Zr5Ir4Pt in P4/mmm by ML-r2SCAN meta-GGA -> mean sound speed 2.1 km/s
AlSiTi<sub>3</sub> in C2/m by ML-r2SCAN meta-GGA -> mean sound speed 4.9 km/s